| Crystal | Space group | Method | Static dielectric constant |
|---|---|---|---|
| ScOF | R-3m | ML-DFT (r2SCAN) | 15 |